Learned estimates of DFT results for materials that may not exist (not first-principles results):

When CoSnTe4 [P2/m] is calculated with ML-r2SCAN+rVV10 (remark: probably metallic, and in good metals electrons carry most of the heat), the minimum lattice thermal conductivity is 0.362 W/(m K).
When AgCuAsSe4 [P-6m2] is calculated with ML-r2SCAN+rVV10 (remark: probably metallic, and in good metals electrons carry most of the heat), the minimum lattice thermal conductivity is 0.420 W/(m K).